Task: estimate the ML-r2SCAN meta-GGA result for Mg2 Mo3 Si4 [Imm2].
Answer: electrical resistivity at 300 K 57 μΩ-cm

Task: estimate the ML-r2SCAN meta-GGA result for Ca1 Se2 [I4/mmm].
Answer: orientation-averaged linear expansion coefficient α(300 K) 20.5 ppm/°C

Q: What does ML-r2SCAN meta-GGA give for F2 O1 Si1 [Pnna]?
A: The electronic dielectric constant is 1.90.

Task: estimate the ML-r²SCAN+rVV10 result for a-Si–B (60 at.% Si and 40 at.% B, ρ = 2.450 g/cm³) (remark: a learned potential made the glass).
Answer: formation energy E$_{f}$ 0.31 eV per atom

Q: What does ML-r²SCAN on a learned potential's paths give for Sn migration by the vacancy mechanism in SnMoO5 [P21] (charge: 2, path: the easiest)?
A: The E$_{m}$ is 2.04 eV.

Task: estimate the ML-r2SCAN meta-GGA result for Mg1 O8 P2 Sn1 [C2].
Answer: high-frequency dielectric constant ε$_{∞}$ (r2SCAN) 2.76

Task: estimate the ML-r2SCAN meta-GGA result for Ca2RhSi [Amm2].
Answer: electrical resistivity at 300 K 36.6 μΩ-cm

Task: estimate the ML-r2SCAN meta-GGA result for a (01$\bar{1}$2) slab of F6 Pa1 Tl1 [R$\bar{3}$m] (from the bulk band edges).
Answer: ionization potential (IP) 8.31 eV